ML-DFT (r2SCAN) gives Pr2MgMo2PtO12 (P-1) a combined IR intensity of all vibrational modes of 15566 km/mol.
ML-r²SCAN+U and HSE06 predicts that BaNi2(PS4)2 (P21/c, monoclinic) has a combined IR intensity of all vibrational modes of 3293 km/mol.
ML-DFT (r2SCAN) gives C11H15NO2 (P21, monoclinic) a combined IR intensity of all vibrational modes of 5779 km/mol.
ML-DFT (r2SCAN) gives Ba5As4O15 (P-3c1, trigonal) a combined IR intensity of all vibrational modes of 14032 km/mol.
ML-r²SCAN+rVV10 and r²SCAN gives Lu3AsS3 (Pm-3m) a combined IR intensity of all vibrational modes of 3834 km/mol.
ML-r²SCAN+U and HSE06 predicts that Cu2NiO4 (I41/a, tetragonal) has a combined IR intensity of all vibrational modes of 2159 km/mol.
ML-PBEsol+U predicts that LaIrSbO6 (P312, trigonal) has a combined IR intensity of all vibrational modes of 6839 km/mol.
ML-DFT (r2SCAN) gives Ca3Bi2Te6 (R3, rhombohedral) a combined IR intensity of all vibrational modes of 3954 km/mol.
ML-r²SCAN+rVV10 and r²SCAN predicts that Sr2GeSe4 (P21/m, monoclinic) has a combined IR intensity of all vibrational modes of 1191 km/mol.
ML-r²SCAN+rVV10 and r²SCAN gives ZnEr2S3Se (P1, triclinic) a combined IR intensity of all vibrational modes of 2652 km/mol.
ML-r²SCAN+rVV10 and r²SCAN predicts that Na3Ac3Mg9Bi10 (Cmm2, orthorhombic) has a combined IR intensity of all vibrational modes of 4724 km/mol.
ML-r²SCAN+rVV10 and PBEsol+U predicts that Sr2InSbTe5 (Cmc21) has a combined IR intensity of all vibrational modes of 2221 km/mol.
ML-DFT (r2SCAN) gives KNb13O33 (P1, triclinic) a combined IR intensity of all vibrational modes of 48618 km/mol.
ML-DFT (r2SCAN) predicts that NaAlS2 (R-3m, rhombohedral) has a combined IR intensity of all vibrational modes of 1987 km/mol.
ML-DFT (r2SCAN) predicts that K3SiF7 (P4/mbm, tetragonal) has a combined IR intensity of all vibrational modes of 2689 km/mol.
ML-r²SCAN+U and HSE06 predicts that Zn2NiO4 (I41/a, tetragonal) has a combined IR intensity of all vibrational modes of 3314 km/mol.
ML-r²SCAN+U+rVV10 and HSE06 predicts that Rb2Na3VCoCl5F7 (P21, monoclinic) has a combined IR intensity of all vibrational modes of 3482 km/mol.
ML-r²SCAN+rVV10 and r²SCAN predicts that In7AlSb8 (F-43m) has a combined IR intensity of all vibrational modes of 2484 km/mol.
ML-DFT (r2SCAN) gives Bi3O3N (R-3m, rhombohedral) a combined IR intensity of all vibrational modes of 9500 km/mol.
ML-DFT (r2SCAN) gives LaPtSbS6 (P312, trigonal) a combined IR intensity of all vibrational modes of 2751 km/mol.
ML-r²SCAN+rVV10 and r²SCAN predicts that HfNCl (R-3m) has a combined IR intensity of all vibrational modes of 2446 km/mol.
ML-r²SCAN+rVV10 and r²SCAN gives GeSeS (P-42m) a combined IR intensity of all vibrational modes of 712 km/mol.
ML-r²SCAN+rVV10 and HSE06 gives CdC6O2N6H8 (C2/m, monoclinic) a combined IR intensity of all vibrational modes of 10006 km/mol.
ML-DFT (r2SCAN) gives Th3WN6 (Cmc21, orthorhombic) a combined IR intensity of all vibrational modes of 16600 km/mol.